formula  space group  system  theory  remark  result
film of Nb on c-BN(001)  -  -  ML-DFT-r2SCAN  -  interfacial energy per unit area (γ$_{int}$) 3.11 J/m2
Sr3Bi2O6  I4/mmm  neutral Sr vacancy, Sr-rich  ML-DFT-r2SCAN  -  E$_{f}$ 6.01 eV
ordered Ta$_{4.5}$Nb$_{2.5}$Sn$_{0.5}$Ge$_{2.5}$  No. 2  -  ML-DFT-r2SCAN  -  ΔE$_{f}$ -0.34 eV atom⁻¹
film of La$_{3}$In on CdTe(110)  -  -  ML-r²SCAN with HSE06 band edges  this method failed a lab check  electron Schottky barrier -0.22 eV